Values estimated by a neural network.

compound, method, remark, dens. [g cm⁻³]
non-crystalline zirconium aluminum tantalum oxide (Zr0.45Al0.45Ta0.1O1.825), ML-r2SCAN+rVV10, a learned potential made the glass, 5.0
"a-Co-P-Ni (14 at.% P and 9 at.% Ni, balance Co)", ML-r²SCAN, a learned potential made the glass, 8.4
non-crystalline Nb-La-Ge-O (cation ratio Nb:La:Ge = 81:14:5), ML-r2SCAN+rVV10, a learned potential made the glass, 4.6
"a-Zr-Au-Al (21 at.% Au and 13 at.% Al, balance Zr)", ML-r²SCAN, a learned potential made the glass, 8.3
"a-Nb-Ca-P (24 at.% Ca and 14 at.% P, balance Nb)", ML-r²SCAN, a learned potential made the glass, 5.3
non-crystalline tungsten tellurium lanthanum oxide (W0.73Te0.23La0.04O2.71), ML-r2SCAN+rVV10, a learned potential made the glass, 5.7
amorphous Al65Si24Zr11 oxynitride with 30% N, ML-r2SCAN+rVV10, a learned potential made the glass, 3.4
"non-crystalline Ge-Bi (48 at.% Bi, balance Ge)", ML-r2SCAN+rVV10, a learned potential made the glass, 7.0
amorphous Fe62Al31Si7, ML-r²SCAN, a learned potential made the glass, 5.9
amorphous Al54Hf32Ti14 oxide, ML-r2SCAN+rVV10, a learned potential made the glass, 5.7
"non-crystalline S-Li-Sb (36 at.% Li and 18 at.% Sb, balance S)", ML-r2SCAN+rVV10, a learned potential made the glass, 3.7
amorphous Mo64Zr27Cr9, ML-r²SCAN, a learned potential made the glass, 8.5
non-crystalline tellurium niobium lead oxide (Te0.54Nb0.27Pb0.19O1.945), ML-r2SCAN+rVV10, a learned potential made the glass, 5.8
non-crystalline Al19.7Sn15Sc8.1O28.6N28.6, ML-r2SCAN+rVV10, a learned potential made the glass, 4.7
non-crystalline Al39.4Zr4.4O33.2N23.1, ML-r2SCAN+rVV10, a learned potential made the glass, 3.4
non-crystalline Si30.9Al6.8O43N19.3, ML-r2SCAN+rVV10, a learned potential made the glass, 2.7